Within ML-r²SCAN+rVV10, amorphous Al82Si18 oxynitride with 17% N (remark: a learned potential made the glass) is found to have a Young's modulus of 162 GPa.
amorphous Al53Co47 oxide was studied in ML-r²SCAN+rVV10 (remark: a learned potential made the glass), where its Young's modulus equals 138 GPa.
Within ML-r²SCAN, amorphous Fe38Co31B17Zr14 (remark: a learned potential made the glass; the modulus is about 15% above a fully relaxed glass's) is found to have a Young's modulus of 151 GPa.
amorphous N52Hf48 oxide was studied in ML-r²SCAN+rVV10 (remark: a learned potential made the glass), where its Young's modulus equals 76 GPa.
glassy Ga18.2B17.4P3.1O61.2 was studied in ML-r²SCAN+rVV10 (remark: a learned potential made the glass), where its Young's modulus equals 64 GPa.
amorphous Nb59H41 at 2.285 g/cm³ was studied in ML-r²SCAN+rVV10 (remark: a learned potential made the glass), where its Young's modulus equals 161 GPa.
amorphous Hf59Mg24Si17 oxide was studied in ML-r²SCAN+rVV10 (remark: a learned potential made the glass), where its Young's modulus equals 132 GPa.
Within ML-r²SCAN+rVV10, glassy Ga21.5Nb13.2O65.3 (remark: a learned potential made the glass) is found to have a Young's modulus of 84 GPa.
Within ML-r²SCAN+rVV10, amorphous Al54Lu46 oxide (remark: a learned potential made the glass) is found to have a Young's modulus of 128 GPa.
glassy Si19.4Ta11.9O68.7 was studied in ML-r²SCAN+rVV10 (remark: a learned potential made the glass), where its Young's modulus equals 70 GPa.
glassy silver-germanium-tellurium (29 at.% Ag, 48 at.% Ge and 23 at.% Te) was studied in ML-r²SCAN+rVV10 (remark: a learned potential made the glass), where its Young's modulus equals 48.9 GPa.
glassy P14.9Nb9.6Ge3.6Sr1.8O70.1 was studied in ML-r²SCAN+rVV10 (remark: a learned potential made the glass), where its Young's modulus equals 55 GPa.
amorphous B51P23Co26 was studied in ML-r²SCAN (remark: a learned potential made the glass; the modulus is about 15% above a fully relaxed glass's), where its Young's modulus equals 173 GPa.
glassy Ti15.3Hf13Li10O61.7 was studied in ML-r²SCAN+rVV10 (remark: a learned potential made the glass), where its Young's modulus equals 119 GPa.
Within ML-r²SCAN, non-crystalline zirconium-niobium-boron (67 at.% Zr, 29 at.% Nb and 4 at.% B) (remark: a learned potential made the glass; the modulus is about 15% above a fully relaxed glass's) is found to have a Young's modulus of 71 GPa.
glassy Al24.7La10.4Ta3.5O61.4 was studied in ML-r²SCAN+rVV10 (remark: a learned potential made the glass), where its Young's modulus equals 110 GPa.
amorphous Hf67Si30Ta3 oxynitride with 43% N was studied in ML-r²SCAN+rVV10 (remark: a learned potential made the glass), where its Young's modulus equals 152 GPa.
Within ML-r²SCAN+rVV10, amorphous B58Ga28Zn14 oxide (remark: a learned potential made the glass) is found to have a Young's modulus of 62 GPa.
Within ML-r²SCAN+rVV10, amorphous Ge29Sb14Te57 (remark: a learned potential made the glass) is found to have a Young's modulus of 24.0 GPa.
Within ML-r²SCAN+rVV10, amorphous Si54B21Al14Zr11 oxide (remark: a learned potential made the glass) is found to have a Young's modulus of 61 GPa.
glassy P26.3Ca7.5Ba3.8O33.1N29.3 was studied in ML-r²SCAN+rVV10 (remark: a learned potential made the glass), where its Young's modulus equals 84 GPa.
Within ML-r²SCAN+rVV10, amorphous As71Zn16In13 oxide (remark: a learned potential made the glass) is found to have a Young's modulus of 56 GPa.
Within ML-r²SCAN+rVV10, amorphous silicon lanthanum niobium oxynitride (Si0.66La0.22Nb0.12O1.645N0.203) (remark: a learned potential made the glass) is found to have a Young's modulus of 80 GPa.
Within ML-r²SCAN, amorphous Co90Al10 (remark: a learned potential made the glass; the modulus is about 15% above a fully relaxed glass's) is found to have a Young's modulus of 156 GPa.